RhAlSc$_3$S$_7$ [P2$_1$], (001) surface plane, from the bulk band edges / ML-HSE06 hybrid DFT / IP 6.17 eV
Y4C3 [I-43d], (100) surface, from the bulk band edges / ML-HSE06 hybrid DFT / IP 3.11 eV
Cs$_2$LiLaB$_2$O$_6$ [P2$_1$/c], (001) surface plane, from the bulk band edges / ML-HSE06 hybrid DFT / IP 4.83 eV
Er(MgO3)I [Pnma], (101) surface, from the bulk band edges / ML-HSE06 hybrid DFT (remark: 4f levels left out) / IP 6.58 eV
Li$_2$HfO$_3$ (lithium metahafnate) [Cmc2$_1$], (100) surface plane, from the bulk band edges / ML-HSE06 hybrid DFT / IP 6.96 eV
FeCaO$_2$ [C2/m], (601) surface plane, from the bulk band edges / ML-HSE06 hybrid DFT / IP 3.76 eV
ZnMgO$_2$ [Pmmn], (012) surface plane, from the bulk band edges / ML-r2SCAN meta-GGA / IP 5.34 eV
BiTlLi$_{10}$TeO$_8$ [C2], (22$\bar{1}$) surface plane, from the bulk band edges / ML-r2SCAN meta-GGA / IP 4.92 eV
zincblende beryllia, (110) surface plane, from the bulk band edges / ML-r2SCAN meta-GGA / IP 7.86 eV
Bi$_2$SrB$_4$O$_{10}$ [P$\bar{1}$], ($\bar{1}$11) surface plane, from the bulk band edges / ML-r2SCAN meta-GGA / IP 6.33 eV
SrEr2O4 [Pnma], (100) surface, from the bulk band edges / ML-r2SCAN meta-GGA (remark: 4f levels left out) / IP 3.80 eV
Mn2SnSiO6 [P21/c], (110) surface, from the bulk band edges / ML-r2SCAN+U / IP 6.00 eV